Estimated by a model fitted to DFT

sapphire (Al2O3), first-neighbour pair formed by the Cl_O substitutional defect and the F_i defect
functional: surrogate HSE06
energy lowering upon pairing, Cl_O(+1) + F_i(0) → Cl_O–F_i(+1): 0.59 eV

HfO2 (space group Pca21), extra, interstitial Na atom beside Zr at a Hf site
functional: estimated HSE06
binding energy at E_F = the host's own trapped hole's level: 0.02 eV